Surrogate-model predictions

formula & space group & case & functional & migration barrier [eV] \\
\hline
GaN (gallium nitride) & P6$_{3}$mc & F$_\text{i}$ diffusion, wurtzite, q = +1 & ML-estimated r2SCAN meta-GGA & 1.63 \\
ZnSe (zinc selenide) & F-43m & I$_\text{i}$ diffusion, zinc-blende, q = -1 & ML-r2SCAN meta-GGA & 0.8 \\
SiC (silicon carbide) & P6$_{3}$mc & Cr–vacancy pair moving on the C sublattice, 4H, q = -2 & ML-predicted HSE06 hybrid DFT & 4.33 \\
ZnS (zinc sulphide) & F-43m & W–vacancy pair moving on the Zn sublattice, zinc-blende, q = -2 & ML-estimated HSE06 hybrid DFT & 1.76 \\
SiO$_{2}$ (silica) & P3$_{2}$21 & Fe$_\text{i}$ diffusion, α-quartz, q = +3 & ML-r2SCAN meta-GGA & 0.24 \\
C (carbon) & Fd-3m & O$_\text{i}$ diffusion, diamond-cubic, q = -2 & estimated HSE06 hybrid DFT & 2.47 \\
Ga$_{2}$O$_{3}$ (gallium(III) oxide) & C2/m & Al$_\text{i}$ diffusion, β-phase, q = +1 & ML-r2SCAN meta-GGA & 1.38 \\
GeO2 & P42/mnm & C migration by the interstitial mechanism, rutile, charge 0 & estimated r2SCAN meta-GGA & 1.79 \\
BeO (beryllium oxide) & P6$_{3}$mc & In$_\text{i}$ diffusion, wurtzite, q = +3 & ML-predicted r2SCAN meta-GGA & 1.72 \\
ZnTe & F-43m & Ge migration by the vacancy mechanism, zinc-blende, on Zn's site, paired with a vacancy of Zn, charge 0 & ML-predicted HSE06 hybrid DFT & 1.79 \\
GaAs (gallium arsenide) & F-43m & Hf$_\text{i}$ diffusion, zinc-blende, q = +2 & surrogate HSE06 hybrid DFT & 1.93 \\